A fitted model's guesses for known or invented materials:

ML-PBEsol + spin-orbit coupling gives ThAlSe in I4/mmm a ρ(300 K) of 30.5 μΩ·cm. ML-r2SCAN gives AlCu7V6 in C2/m, no. 12 a ρ(300 K) of 48 μΩ·cm.